## VHBr (Pmmn)
ML-r2SCAN+rVV10 results
remark: without LO-TO splitting
maximum zone-center phonon frequency (no LO-TO splitting): 1251 cm-1